{"formula": "Pt3InN (110) surface", "sg": "Pm-3m", "xc": "ML-r2SCAN meta-GGA", "sulfur adsorption energy calculated with the r²SCAN functional [eV]": -1.26}
{"formula": "Ca2Pd", "sg": "Pnma", "case": "(210) surface", "xc": "ML-RPBE", "ΔE_H (RPBE) [eV]": -0.44}
{"formula": "Ba3Cu6Sb4As2 (011) surface", "sg": "Immm", "xc": "ML-BEEF-vdW, on RPBE's structures", "BEEF-vdW carbon adsorption energy E_ads [eV]": 3.71}
{"formula": "Pd7InAs2 (001) surface", "sg": "I4/mmm", "xc": "ML-r2SCAN meta-GGA", "nitrogen adsorption energy calculated with the r²SCAN functional [eV]": 1.13}
{"formula": "LuCuSn", "sg": "Pnma", "case": "(101) surface", "xc": "ML-RPBE", "RPBE-calculated adsorption energy E_ads for CO [eV]": -1.37}
{"formula": "Sc3Al4Se (312) surface", "sg": "P4/mmm", "xc": "ML-RPBE", "ΔE_N (RPBE) [eV]": -1.68}
{"formula": "NaZnBi6 (001) surface", "sg": "P21/m", "xc": "ML-BEEF-vdW, on RPBE's structures", "BEEF-vdW oxygen adsorption energy E_ads [eV]": 0.55}
{"formula": "Zr2Fe3Ir3Pt4Rh10 (001) surface", "sg": "P4/mmm", "xc": "an ML model of the study of adsorption in HSE06+D4 (starting from r²SCAN's structures)", "oxygen adsorption energy E_ads at the HSE06-D4 level [eV]": 0.75}
{"formula": "ordered Cd0.8Mg0.2Te (120) surface", "sg": "I-4", "xc": "ML-RPBE", "ΔE_N (RPBE) [eV]": 2.18}
{"formula": "InGa2Sb3", "sg": "Pmn21", "case": "(010) surface", "xc": "ML-RPBE", "ΔE_C (RPBE) [eV]": 4.55}
{"formula": "AlSi2 (111) surface", "sg": "Fm-3m", "xc": "ML-r2SCAN meta-GGA", "fluorine adsorption energy calculated with the r²SCAN functional [eV]": -1.63}
{"formula": "W2Au3", "sg": "Immm", "case": "(114) surface", "xc": "ML-RPBE", "RPBE-calculated adsorption energy E_ads for CO [eV]": -1.40}
{"formula": "Zr4HfN3 (01-18) surface", "sg": "R-3m", "xc": "ML-BEEF-vdW, on RPBE's structures", "adsorption energy ΔE_ads of CO calculated with the BEEF-vdW functional [eV]": -3.37}
{"formula": "MgZnSn (310) surface", "sg": "Fd-3m", "xc": "ML-RPBE", "ΔE_H (RPBE) [eV]": 0.05}
{"formula": "NiPd4Cu (116) surface", "sg": "I4/mmm", "xc": "ML-BEEF-vdW, on RPBE's structures", "BEEF-vdW chlorine adsorption energy E_ads [eV]": -0.93}
{"formula": "ScAlInS (10-10) surface", "sg": "P63/mmc", "xc": "an ML model of the study of adsorption in HSE06 (starting from r²SCAN's structures)", "E_ad of H using HSE06 [eV]": -0.20}
{"formula": "AcAsSn", "sg": "P-62m", "case": "(11-21) surface", "xc": "ML-RPBE", "ΔE_C (RPBE) [eV]": 3.57}
{"formula": "Y4AlTe3 (100) surface", "sg": "Pm-3m", "xc": "ML-RPBE", "ΔE_H (RPBE) [eV]": -0.17}
{"formula": "Pt6CuSn", "sg": "P4/mmm", "case": "(113) surface", "xc": "ML-BEEF-vdW, on RPBE's structures", "BEEF-vdW hydrogen adsorption energy E_ads [eV]": -0.42}
{"formula": "Nb5B6 (110) surface", "sg": "Cmmm", "xc": "ML-r2SCAN meta-GGA", "hydrogen adsorption energy calculated with the r²SCAN functional [eV]": -0.94}
{"formula": "In4Au3", "sg": "I-43d", "case": "(100) surface", "xc": "ML-RPBE", "ΔE_N (RPBE) [eV]": 1.74}
{"formula": "LaYGa6", "sg": "P-6m2", "case": "(0001) surface", "xc": "ML-RPBE", "RPBE-calculated adsorption energy E_ads for OH [eV]": -1.26}
{"formula": "AgSb2S3Cl", "sg": "P21/m", "case": "(210) surface", "xc": "ML-RPBE", "ΔE_H (RPBE) [eV]": 0.62}
{"formula": "Sc4C (100) surface", "sg": "C2/m", "xc": "ML-RPBE", "ΔE_H (RPBE) [eV]": -1.07}
{"formula": "Ta6Bi2Te4C3 (10-1) surface", "sg": "Pm", "xc": "an ML model of the study of adsorption in HSE06 (starting from r²SCAN+rVV10's structures)", "E_ad of H using HSE06 [eV]": -0.21}
{"formula": "Zn6Cu5 (010) surface", "sg": "C2/m", "xc": "ML-RPBE", "ΔE_H (RPBE) [eV]": 0.06}
{"formula": "Cu8Se (301) surface", "sg": "I4/mmm", "xc": "an ML model of the study of adsorption in HSE06+D4 (starting from r²SCAN's structures)", "oxygen adsorption energy E_ads at the HSE06-D4 level [eV]": 1.02}
{"formula": "Ti6Mn7Fe3Ge2O33 (010) surface", "sg": "P21/c", "xc": "an ML model of the study of adsorption in HSE06 (starting from r²SCAN's structures)", "E_ad of H using HSE06 [eV]": -1.67}
{"formula": "KNpO3 (100) surface", "sg": "Pm-3m", "xc": "an ML model of the study of adsorption in HSE06 (starting from r²SCAN's structures)", "E_ad of H using HSE06 [eV]": -0.28}
{"formula": "RhZrAl2 (110) surface", "sg": "Cmme", "xc": "ML-r2SCAN meta-GGA", "r²SCAN adsorption energy of OOH [eV]": 1.93}
{"formula": "NaAgBa2V2O8 (100) surface", "sg": "P21/m", "xc": "ML-RPBE", "ΔE_H (RPBE) [eV]": 0.31}
{"formula": "PtCu6Zn2 (31-1) surface", "sg": "C2/m", "xc": "ML-r2SCAN meta-GGA", "fluorine adsorption energy calculated with the r²SCAN functional [eV]": -0.58}